Machine-learning estimates, not calculations

When SnWO4(010) (Pnna) with a RuO2(100) (P42/mnm) overlayer is calculated with ML-r2SCAN+rVV10 (remark: this method failed a lab check: work of separation), the work of separation is 0.45 J/m2.
When Cu(100) (Fm-3m) with an IrGe4(0001) (P3121) overlayer is calculated with ML-r2SCAN+rVV10, the work of separation is 2.66 J/m2.
We ran ML-r2SCAN+rVV10 on Ni3Se2(10-11) (R32) with a TiN(100) (Fm-3m) overlayer and found that its work of separation is 1.3 J/m2.
We ran ML-r2SCAN+rVV10 on Ag2SiS3(001) (P21/c) with a Ti3AlN(100) (Pm-3m) overlayer (remark: this method failed a lab check: work of separation) and found that its work of separation is 1.58 J/m2.
When TbZn(110) (Pm-3m) with a MgPd(110) (Pm-3m) overlayer is calculated with ML-r2SCAN+rVV10, the work of separation is 2.28 J/m2.
We ran ML-r2SCAN+rVV10 on I41/amd Sn(100) on Pm-3m YMg(100) and found that its work of separation is 2.28 J/m2.
When WS2(0001) (P63/mmc) with a Li(111) (Im-3m) overlayer is calculated with ML-r2SCAN+rVV10 (remark: this method failed a lab check: work of separation), the work of separation is 1.09 J/m2.
We ran ML-r2SCAN+rVV10 on Ti(0001) (P63/mmc) with a HfW2(111) (Fd-3m) overlayer and found that its work of separation is 5.77 J/m2.
We ran ML-r2SCAN+rVV10 on La(001) on top of Nb2C(0001) (remark: this method has passed no lab check, and failed one on pairs that react) and found that its work of separation is 2.89 J/m2.
We ran ML-r2SCAN+rVV10 on Pnma MgB4(101) on P63/mmc BaAgP(10-10) and found that its work of separation is 1.27 J/m2.
When P63/mmc Ti2AlN(0001) on Pm-3m NdHg(100) is calculated with ML-r2SCAN+rVV10, the work of separation is 3.15 J/m2.
When Bi2O2Te(101) (I4/mmm) with a HfZrO4(001) (P-1) [baddeleyite (001)] overlayer is calculated with ML-r2SCAN+rVV10, the work of separation is 1.23 J/m2.
We ran ML-r2SCAN+rVV10 on Hf(0001) (P63/mmc) with a Ta(110) (Im-3m) overlayer and found that its work of separation is 4.33 J/m2.
When Au(111) on Si2N2O(010) (sinoite structure) is calculated with ML-r2SCAN+rVV10 (remark: this method failed its lab check), the work of separation is 1.23 J/m2.
We ran ML-r2SCAN+rVV10 on Ga2O3(100) (C2/m) with a LaPd3(110) (Pm-3m) overlayer (remark: this method failed a lab check: work of separation) and found that its work of separation is 1.5 J/m2.
When Fm-3m RbBr(100) on Fm-3m CaTe(100) is calculated with ML-r2SCAN+rVV10, the work of separation is 0.21 J/m2.
When Ru4Si3(001) (Pnma) with an Os(10-11) (P63/mmc) overlayer is calculated with ML-r2SCAN+rVV10, the work of separation is 4.93 J/m2.
We ran ML-r2SCAN+rVV10 on CsPbBr3(010) (Pnma) with a KMgH3(110) (Pm-3m) overlayer and found that its work of separation is 0.64 J/m2.
When LaScO3(100) (Pnma) with a RhTe(10-10) (P63/mmc) overlayer is calculated with ML-r2SCAN+rVV10 (remark: this method failed a lab check: work of separation), the work of separation is 0.67 J/m2.
When PrScO3(100) (Pnma) with a SnTe(110) (Fm-3m) overlayer is calculated with ML-r2SCAN+rVV10, the work of separation is 0.65 J/m2.
We ran ML-r2SCAN+rVV10 on ZnAs(001) (Pbca) with a Ta(110) (Im-3m) overlayer (remark: this method failed a lab check: work of separation) and found that its work of separation is 2.68 J/m2.
We ran ML-r2SCAN+rVV10 on Sr(111) on top of Mg-terminated KMgF3(001) (remark: this method failed a lab check: a work of adhesion's change between two substrates) and found that its work of separation is 0.41 J/m2.
We ran ML-r2SCAN+rVV10 on CdCl2(0001) (R-3m) with a TaS3(10-1) (P21/m) overlayer (remark: this method failed a lab check: work of separation) and found that its work of separation is 0.17 J/m2.
When WB2(0001) (P63/mmc) with an YIr2(110) (Fd-3m) overlayer is calculated with ML-r2SCAN+rVV10, the work of separation is 5.26 J/m2.
When TaB(010) (Cmcm) with an AuSn4(010) (Ccce) overlayer is calculated with ML-r2SCAN+rVV10, the work of separation is 2.89 J/m2.
When LiZnP(110) (F-43m) with a Mo3Te4(11-20) (R-3) overlayer is calculated with ML-r2SCAN+rVV10 (remark: this method failed a lab check: work of separation), the work of separation is 0.49 J/m2.
When Cmc21 K2Se3(010) on Pm-3m TlBr(100) is calculated with ML-r2SCAN+rVV10, the work of separation is 0.51 J/m2.
When CaMg2Bi2(0001) (P-3m1) with a W(111) (Pm-3n) overlayer is calculated with ML-r2SCAN+rVV10 (remark: this method failed a lab check: work of separation), the work of separation is 2.6 J/m2.
We ran ML-r2SCAN+rVV10 on Fm-3m Ni(110) on P4/mmm CuAu(101) and found that its work of separation is 3.35 J/m2.
We ran ML-r2SCAN+rVV10 on YPo(100) (Fm-3m) with an YPt3(110) (Pm-3m) overlayer and found that its work of separation is 2.89 J/m2.
We ran ML-r2SCAN+rVV10 on GeSe(001) (Pnma) with a ZnTe(110) (F-43m) overlayer and found that its work of separation is 0.29 J/m2.
When P-6m2 WC(10-10) on C2/m As2Te3(201) is calculated with ML-r2SCAN+rVV10 (remark: this method failed a lab check: work of separation), the work of separation is 0.73 J/m2.